1. spinel-type ZnAl2O4 (001)–Ta (110) interface: ML-r2SCAN+rVV10 (remark: this method failed a lab check) W_sep 1.49 J/m²
2. Si-terminated 312 MAX-type Ti3SiC2 (0001)–Ti (0001) interface: ML-r2SCAN+rVV10 (remark: this method failed a lab check) W_sep 4.97 J/m²
3. fluorite-type SrF2 (111)–V (110) interface: ML-r2SCAN+rVV10 (remark: this method failed a lab check) W_sep 0.66 J/m²
4. rock salt-type LiF (110)–In (101) interface: ML-r2SCAN+rVV10 (remark: this method failed a lab check) W_sep 0.35 J/m²
5. α-MoB-type MoB (110)–AgMg (110) interface: ML-r2SCAN+rVV10 (remark: this method failed a lab check) W_sep 2.42 J/m²
6. TiN(001) on B-ended MgB2(0001) (aluminium diboride structure): ML-r2SCAN+rVV10 (remark: this method failed a lab check) W_sep 2.97 J/m²
7. Sr-terminated orthorhombic perovskite-type SrSnO3 (010)–Re (0001) interface: ML-r2SCAN+rVV10 (remark: this method failed a lab check) W_sep 0.99 J/m²
8. Ta-terminated CuAl2-type Ta2B (001)–Sc (0001) interface: ML-r2SCAN+rVV10 (remark: this method failed a lab check) W_sep 3.51 J/m²
9. α-MoB-type WB (110)–CuAu (101) interface: ML-r2SCAN+rVV10 (remark: this method failed a lab check) W_sep 2.78 J/m²
10. wurtzite-type AlN (11−20)–Mo (110) interface: ML-r2SCAN+rVV10 (remark: this method failed a lab check) W_sep 2.63 J/m²
11. orthorhombic perovskite-type LaInO3 (100)–Au (001) interface: ML-r2SCAN+rVV10 (remark: this method failed a lab check) W_sep 1.07 J/m²
12. Fe2P-type Pd2Si (10−11)–CuAu (101) interface: ML-r2SCAN+rVV10 (remark: this method failed a lab check) W_sep 2.44 J/m²